ML-r2SCAN+rVV10 predicts that triclinic zirconium iodide ZrI2 [P-1, #2] has a crystallographic density D_x of 5.68 g/cm³.